Machine-learning estimates, not calculations

At the surrogate HSE06 level, a complex of a Ti atom occupying a Hf site and substitutional W on the Hf sublattice in monoclinic HfO2 (space group P21/c) shows a binding energy of the neutral pair of 0.12 eV.
At the estimated HSE06 level, Ga on La's site next to interstitial H in rhombohedral LaAlO3 (space group R-3c) shows a binding energy for all-neutral constituents of 1.64 eV.
At the ML-HSE06 level, a complex of Ag on the Al site and a H atom at an interstitial site in theta-Al2O3 shows a binding energy for Ag_Al(-1) + H_i(+1) → Ag_Al–H_i(0) of 1.22 eV.
At the surrogate HSE06 level, the As_Ge-Ni_i complex in rutile GeO2 shows an energy released by the reaction As_Ge(-1) + Ni_i(0) → As_Ge–Ni_i(-1) of 0.8 eV.
At the ML-estimated HSE06 level, the S_O-Te_O complex in rutile SnO2 shows a complex binding energy with E_F at the valence band's top of -3.06 eV.
According to ML-predicted HSE06, a single Cd atom replacing Sn directly beside a single P atom replacing O in α-SnO has a binding energy (positive if they attract) (Cd_Sn(0) + P_O(-1) + h⁺ → Cd_Sn–P_O(0)) of 0.58 eV.
According to ML-HSE06, a single Mn interstitial adjacent to an extra Be atom between lattice sites in bixbyite In2O3 has a binding energy, neutral complex from neutral partners of 0.36 eV.
According to ML-estimated HSE06, one Nb atom in place of a host Si atom adjacent to a vacant N site in β-Si3N4 has an energy gain upon Nb_Si(+1) + v_N(0) → Nb_Si–v_N(+1) of 1.92 eV.
At the surrogate HSE06 level, a complex of As replacing a C atom and a N atom at an interstitial site in cubic diamond (C) shows a binding energy with pair and constituents neutral of 3.31 eV.
According to surrogate HSE06, Te at a Ge site paired with a Mn interstitial in diamond-cubic Ge (space group Fd-3m) has a binding energy at E_F = mid-gap of -0.06 eV.
According to estimated HSE06, a Be atom occupying a Zn site paired with a vacant Zn site in wurtzite ZnO has a binding energy (positive if they attract) (between neutral defects) of 0.49 eV.
At the ML-HSE06 level, Mn on Mg's site next to Y on Mg's site in rock-salt MgO shows a binding energy of the pair in charge state +3 of -0.73 eV.
According to ML-estimated HSE06, a nearest-neighbor pair of a nickel interstitial and aluminum in place of one yttrium atom in bixbyite Y2O3 has a pair binding energy at total charge +1 of 0.79 eV.
At the surrogate HSE06 level, the first-neighbour pair formed by N occupying one O site and W occupying one Ti site in antiferrodistortive SrTiO3 shows a fixed-charge binding energy for N_O(+4) + W_Ti(+2) → N_O–W_Ti(+6) of -0.23 eV.
According to ML-estimated HSE06, an extra F atom between lattice sites and the Sn_Ga substitutional defect side by side in wurtzite GaN (space group P63mc) has an equilibrium binding energy at the conduction band's bottom of 0.62 eV.
According to ML-HSE06, an extra, interstitial manganese atom beside a Cu_i interstitial in c-Si has a defect-pair binding energy for Cu_i(+1) + Mn_i(0) → Cu_i–Mn_i(+1) of 0.54 eV.